Crystal	Method	Remark	Threshold shift [V]
amorphous SiO₂–HfO₂ dielectric stack incorporating a layer of Li–Rb–O with cation fractions of 75% Li and 25% Rb	ML-r²SCAN	a learned potential made the glass; this method failed a lab check; the HfO2 is largely crystalline	-1.32
amorphous SiO₂–HfO₂ dielectric stack incorporating a layer of Be–In–O with cation fractions of 50% Be and 50% In	ML-r²SCAN	a learned potential made the glass; this method failed a lab check; the HfO2 is largely crystalline	-0.04
amorphous SiO2/HfO2 with an oxide layer of Ac, at 10.9×10¹⁴ cations/cm²	ML-r²SCAN	a learned potential made the glass; this method failed a lab check; the HfO2 is largely crystalline	-0.60
amorphous SiO2/HfO2 with an oxide layer of 75% Ra and 25% Y	ML-r²SCAN	a learned potential made the glass; this method failed a lab check; the HfO2 is largely crystalline	-0.97
amorphous SiO₂–HfO₂ dielectric stack whose gadolinium oxide interlayer contains 10.9×10¹⁴ cations per square centimetre	ML-r²SCAN	a learned potential made the glass; this method failed a lab check; the HfO2 is largely crystalline	-0.45
amorphous SiO₂–HfO₂ dielectric stack incorporating a layer of B–Ca–O with cation fractions of 50% B and 50% Ca	ML-r²SCAN	a learned potential made the glass; this method failed a lab check; the HfO2 is largely crystalline	-0.60
amorphous SiO₂–HfO₂ dielectric stack incorporating a layer of Zr–Li–O with cation fractions of 75% Zr and 25% Li	ML-r²SCAN	a learned potential made the glass; this method failed a lab check; the HfO2 is largely crystalline	-0.36
amorphous SiO₂–HfO₂ dielectric stack incorporating a layer of Ba–Rb–O with cation fractions of 75% Ba and 25% Rb	ML-r²SCAN	a learned potential made the glass; this method failed a lab check; the HfO2 is largely crystalline	-1.56
amorphous SiO2/HfO2 with an oxide layer of 50% Mg and 50% Tm, at 3.6×10¹⁴ cations/cm²	ML-r²SCAN	a learned potential made the glass; this method failed a lab check; the HfO2 is largely crystalline	-0.29
amorphous SiO₂–HfO₂ dielectric stack incorporating a layer of Cs–Ca–O with cation fractions of 75% Cs and 25% Ca	ML-r²SCAN	a learned potential made the glass; this method failed a lab check; the HfO2 is largely crystalline	-1.98
amorphous SiO₂–HfO₂ dielectric stack incorporating a layer of Ga–Yb–O with cation fractions of 50% Ga and 50% Yb	ML-r²SCAN	a learned potential made the glass; this method failed a lab check; the HfO2 is largely crystalline	-0.07
amorphous SiO₂–HfO₂ dielectric stack incorporating a layer of Ba–Nd–O with cation fractions of 50% Ba and 50% Nd	ML-r²SCAN	a learned potential made the glass; this method failed a lab check; the HfO2 is largely crystalline	-1.04